# Learned estimates of DFT results for known or invented materials

## Sc5Pb3 contact to BeTe(001)
ML-r²SCAN with HSE06 band edges results
remark: this method failed a lab check
Schottky barrier to the conduction band: 1.1 eV

## Er contact to 6H-SiC(000-1)
ML-r²SCAN with HSE06 band edges results
remark: this method failed a lab check; 4f levels left out
Schottky barrier to the conduction band: 2.0 eV

## TiRe contact to AlGaAs2(001)
ML-r²SCAN with HSE06 band edges results
remark: this method failed a lab check
Schottky barrier to the conduction band: 0.8 eV

## Nb4N5 on AlP(001)
ML-r²SCAN with HSE06 band edges results
remark: this method failed a lab check
Schottky barrier to the conduction band: 0.8 eV

## RhTe2 contact to AlGaN2(000-1)
ML-r²SCAN with HSE06 band edges results
remark: this method failed a lab check
Schottky barrier to the conduction band: 3.0 eV

## Os contact to AlGaN2(0001)
ML-r²SCAN with HSE06 band edges results
remark: this method failed a lab check
Schottky barrier to the conduction band: 2.7 eV

## OsB2 contact to diamond(111)
ML-r²SCAN with HSE06 band edges results
remark: this method failed a lab check
Schottky barrier to the conduction band: 4.6 eV

## PtPb4 contact to ZnS(110)
ML-r²SCAN with HSE06 band edges results
remark: this method failed a lab check
Schottky barrier to the conduction band: 1.5 eV

## Hf2Si contact to AlGaN2(0001)
ML-r²SCAN with HSE06 band edges results
remark: this method failed a lab check
Schottky barrier to the conduction band: 0.8 eV

## La5Si3 on ZnTe(001)
ML-r²SCAN with HSE06 band edges results
remark: this method failed a lab check
Schottky barrier to the conduction band: 0.6 eV

## AuGa on AlAs(110)
ML-r²SCAN with HSE06 band edges results
remark: this method failed a lab check
Schottky barrier to the conduction band: 1.1 eV

## V3B2 contact to InAlP2(001)
ML-r²SCAN with HSE06 band edges results
remark: this method failed a lab check
Schottky barrier to the conduction band: 1.0 eV

## Eu contact to GaN(0001)
ML-r²SCAN with HSE06 band edges results
remark: this method failed a lab check
Schottky barrier to the conduction band: 0.5 eV

## ZrIr2 contact to ZnO(10-10)
ML-r²SCAN with HSE06 band edges results
remark: this method failed a lab check
Schottky barrier to the conduction band: -0.3 eV

## Ca5Sb3 contact to SiGe(001)
ML-r²SCAN with HSE06 band edges results
remark: this method failed a lab check
Schottky barrier to the conduction band: 0.4 eV

## Zr2Ga contact to N-terminated diamond(001)
ML-r²SCAN with HSE06 band edges results
remark: this method failed a lab check
Schottky barrier to the conduction band: 3.5 eV

## Zr2Ni contact to CdS(000-1)
ML-r²SCAN with HSE06 band edges results
remark: this method failed a lab check
Schottky barrier to the conduction band: 0.2 eV

## Nb contact to F-terminated diamond(001)
ML-r²SCAN with HSE06 band edges results
remark: this method failed a lab check
Schottky barrier to the conduction band: 0.7 eV

## HfPd3 contact to diamond(111)
ML-r²SCAN with HSE06 band edges results
remark: this method failed a lab check
Schottky barrier to the conduction band: 4.2 eV

## BaSi6 contact to β-Ga2O3(100)
ML-r²SCAN with HSE06 band edges results
remark: this method failed a lab check
Schottky barrier to the conduction band: 0.0 eV

## TiPt8 contact to Si(111)
ML-r²SCAN with HSE06 band edges results
remark: this method failed a lab check
Schottky barrier to the conduction band: 0.7 eV

## CaAu5 contact to AlN(000-1)
ML-r²SCAN with HSE06 band edges results
remark: this method failed a lab check
Schottky barrier to the conduction band: 2.5 eV

## Ca5Au3 contact to BeTe(110)
ML-r²SCAN with HSE06 band edges results
remark: this method failed a lab check
Schottky barrier to the conduction band: 1.2 eV

## ZrB2 contact to GaN(0001)
ML-r²SCAN with HSE06 band edges results
remark: this method failed a lab check
Schottky barrier to the conduction band: 1.7 eV

## LaCu2 contact to 4H-SiC(000-1)
ML-r²SCAN with HSE06 band edges results
remark: this method failed a lab check
Schottky barrier to the conduction band: 2.2 eV

## Y2C on GaAs(001)
ML-r²SCAN with HSE06 band edges results
remark: this method failed a lab check
Schottky barrier to the conduction band: 0.2 eV

## PtSn2 contact to GaN(000-1)
ML-r²SCAN with HSE06 band edges results
remark: this method failed a lab check
Schottky barrier to the conduction band: 1.6 eV

## V3B2 contact to Si(110), with interfacial Zn
ML-r²SCAN with HSE06 band edges results
remark: this method failed a lab check
Schottky barrier to the conduction band: 0.5 eV

## Ag3Sb contact to CdTe(001)
ML-r²SCAN with HSE06 band edges results
remark: this method failed a lab check
Schottky barrier to the conduction band: 0.4 eV

## YIr contact to Si(001)
ML-r²SCAN with HSE06 band edges results
remark: this method failed a lab check
Schottky barrier to the conduction band: 0.2 eV

## AuGa contact to InGaAs2(110)
ML-r²SCAN with HSE06 band edges results
remark: this method failed a lab check
Schottky barrier to the conduction band: 0.1 eV

## ScGa contact to CdSe(000-1)
ML-r²SCAN with HSE06 band edges results
remark: this method failed a lab check
Schottky barrier to the conduction band: -0.1 eV